Machine-learning estimates for real and hypothetical materials (not calculations):

compound & symmetry & theory & rms Fermi velocity [×10⁵ m/s] \\
\hline
La2Co3Ga & Fmmm & ML-r²SCAN & 2.3 \\